Within ML-r²SCAN+U, Rb2MgO2 (I4/mmm, no. 139) is found to have a mh* of 4.7 mₑ.
Ba2Pt3O8 (R-3m) was studied in ML-r²SCAN, where its mh* equals 1.83 mₑ.
Within ML-r²SCAN, Gd15BiO24 (R3, no. 146) is found to have a mh* of 7.5 mₑ.
Within ML-r²SCAN+rVV10, PH6C9Br3O3 (P-1, no. 2) is found to have a mh* of 5.6 mₑ.
AgLiGe2F6 (R-3m, no. 166) was studied in ML-r²SCAN, where its mh* equals 5.7 mₑ.
Within ML-r²SCAN, Ba2SrSn2O7 (I4/mmm) is found to have a mh* of 2.74 mₑ.
Within ML-r²SCAN+U, SnScCl7 (P21) is found to have a mh* of 7.1 mₑ.
RbOCN (R3m, no. 160) was studied in ML-r²SCAN, where its mh* equals 5.6 mₑ.